Estimated by a model fitted to DFT

ML-predicted HSE06 gives interstitial Pt atoms with charge 0 in GaSb (zinc-blende) a migration barrier of 0.56 eV.
estimated HSE06 gives substitutional Ti on the C sublattice beside Be in place of one Si atom in 4H-SiC (P63mc) a binding energy (positive if they attract) (Be_Si(-1) + Ti_C(+1) → Be_Si–Ti_C(0)) of 3.02 eV.
surrogate r2SCAN gives interstitial Al in the +3 charge state in ZrO2 (P42/nmc) (tetragonal) a diffusion barrier of 2.11 eV.
ML-estimated HSE06 predicts that the Re_Hf-K_i pair in HfSiO4 (I41/amd) has a binding energy (positive if they attract) (Re_Hf(+1) + K_i(+1) → Re_Hf–K_i(+2)) of -0.05 eV.